{"compound": "ZrMn5P3", "space_group": "P2_1/m, monoclinic", "system": "paired Mn-on-Zr and Zr-on-Mn antisites, charge: 0", "method": "ML-r²SCAN", "E_f (close antisite pair) [eV]": 1.87}
{"compound": "FeGe2", "space_group": "I4/mcm, tetragonal", "system": "paired Fe-on-Ge and Ge-on-Fe antisites, charge: 0", "method": "ML-r²SCAN", "E_f (close antisite pair) [eV]": 2.88}
{"compound": "GeAs2", "space_group": "Pbam, orthorhombic", "system": "paired As-on-Ge and Ge-on-As antisites, charge: 0", "method": "ML-r2SCAN+rVV10", "E_f (close antisite pair) [eV]": 0.70}
{"compound": "Sr21Al40", "space_group": "P31m, trigonal", "system": "paired Al-on-Sr and Sr-on-Al antisites, charge: 0", "method": "ML-r²SCAN", "E_f (close antisite pair) [eV]": 1.55}
{"compound": "YCu5", "space_group": "P6/mmm, hexagonal", "system": "paired Y-on-Cu and Cu-on-Y antisites, charge: 0", "method": "ML-r²SCAN", "E_f (close antisite pair) [eV]": 2.99}
{"compound": "BaPd2Si2", "space_group": "P2_1/c, monoclinic", "system": "paired Pd-on-Si and Si-on-Pd antisites, charge: 0", "method": "ML-r²SCAN", "E_f (close antisite pair) [eV]": 1.66}
{"compound": "Sr2Y2O5", "space_group": "Pnma, orthorhombic", "system": "paired Sr-on-Y and Y-on-Sr antisites, charge: 0", "method": "ML-r2SCAN+U", "E_f (close antisite pair) [eV]": 1.07}
{"compound": "Zr2FeSb2", "space_group": "P6_3mc, hexagonal", "system": "paired Fe-on-Zr and Zr-on-Fe antisites, charge: 0", "method": "ML-r2SCAN+rVV10", "E_f (close antisite pair) [eV]": 2.69}
{"compound": "Nb3TaHg4", "space_group": "Cmmm, orthorhombic", "system": "paired Ta-on-Nb and Nb-on-Ta antisites, charge: 0", "method": "ML-r²SCAN", "E_f (close antisite pair) [eV]": -0.14}
{"compound": "Cu7La", "space_group": "I4/m, tetragonal", "system": "paired La-on-Cu and Cu-on-La antisites, charge: 0", "method": "ML-r²SCAN", "E_f (close antisite pair) [eV]": 2.37}
{"compound": "Mg2Fe5SnIr4Pd3", "space_group": "P-4", "system": "Mg and Pd on each other's sites, charge: 0", "method": "ML-r²SCAN", "E_f (close antisite pair) [eV]": 0.32}
{"compound": "CoBi2", "space_group": "P2_1/c, monoclinic", "system": "paired Bi-on-Co and Co-on-Bi antisites, charge: 0", "method": "ML-r²SCAN", "E_f (close antisite pair) [eV]": 3.59}
{"compound": "Nb2Co", "space_group": "I4/mcm, tetragonal", "system": "paired Co-on-Nb and Nb-on-Co antisites, charge: 0", "method": "ML-r²SCAN", "E_f (close antisite pair) [eV]": 2.00}
{"compound": "PtOF2", "space_group": "Pnnm, orthorhombic", "system": "paired Pt-on-O and O-on-Pt antisites, charge: 0", "method": "ML-r²SCAN", "E_f (close antisite pair) [eV]": 4.61}
{"compound": "CaPO3", "space_group": "Pnma, orthorhombic", "system": "paired Ca-on-P and P-on-Ca antisites, charge: 0", "method": "ML-r2SCAN+U", "E_f (close antisite pair) [eV]": 4.49}
{"compound": "C2H11N2O4P", "space_group": "P2_1/c, monoclinic", "system": "paired N-on-H and H-on-N antisites, charge: 0", "method": "ML-r²SCAN", "E_f (close antisite pair) [eV]": 1.00}